Surrogate-model predictions for possibly hypothetical materials (not simulated directly).

Compound & Symmetry & Theory & E$_{f}$ [eV/atom] \\
\hline
monoclinic Al$_{2}$Bi$_{2}$O$_{7}$ & #15 & ML-r2SCAN+U & -2.06 \\